These calculated values have been blurred a little, so none is exact

| Formula | Case | Method | Remark | Depth of the 0/-1 level below the CBM [eV] |
|---|---|---|---|---|
| polar orthorhombic HfO2 | H interstitial paired with an empty Hf lattice site at nearest-neighbour distance | approximate HSE06 | the host may rearrange around v_Hf–H_i(0) | 4.86 |